The (60-1) surface of Fe6Al5 in C2/m was studied in ML-r2SCAN, where its surface energy equals 2.0 J/m2. the Zr3SiO8(100) surface in #65 was studied in ML-r2SCAN, where its surface energy equals 1.1 J/m2. the Cu7Al8ThO24(12-32) surface in #155 was studied in ML-r2SCAN, where its surface energy equals 1.6 J/m2. Within ML-r2SCAN, the Ca2InGaO5(010) surface in #36 is found to have a surface energy of 1.2 J/m2. Within ML-r2SCAN, the LiMgZnPS(11-20) surface in #156 is found to have a surface energy of 0.7 J/m2. Within ML-r2SCAN, the (111) surface of LiAg7O12 in Im-3 is found to have a surface energy of 0.8 J/m2. Within ML-r2SCAN, the (001) surface of BaZnS2 in Pnma is found to have a surface energy of 0.5 J/m2. the TbSnSi(131) surface in #63 was studied in ML-r2SCAN, where its surface energy equals 0.9 J/m2.